Sm5Zn4In (space group P4/mmm) was studied in ML-DFT (r2SCAN), where its imaginary relative permittivity (2nk) at 633 nm equals 22.3.
Within ML-DFT (r2SCAN), La₈Ag₄Sn₅Au (space group P2₁/m) is found to have an imaginary relative permittivity (2nk) at 633 nm of 17.7.
Within ML-DFT (r2SCAN), Ba₇AgBi₂O₂ (space group I4/mmm) is found to have an imaginary relative permittivity (2nk) at 633 nm of 6.7.
Ca2Sc4Zn2CoPd7 (space group P-4m2) was studied in ML-DFT (r2SCAN), where its imaginary relative permittivity (2nk) at 633 nm equals 12.2.
Within ML-r2SCAN+rVV10, iridium monosulfide (space group R3̄m) is found to have an imaginary relative permittivity (2nk) at 633 nm of 12.6.
Within ML-DFT (r2SCAN), NbAlRh₉ (space group C2/m) is found to have an imaginary relative permittivity (2nk) at 633 nm of 37.3.
Within ML-DFT (r2SCAN), InYCu2As4 (space group P4mm) is found to have an imaginary relative permittivity (2nk) at 633 nm of 12.8.
Within ML-DFT (r2SCAN), Nb₈GaCu₅ (space group Pmma) is found to have an imaginary relative permittivity (2nk) at 633 nm of 24.4.